compound  space group  method  shear modulus G [GPa]
Ca4Pt3Co  #123  ML-DFT-r2SCAN  32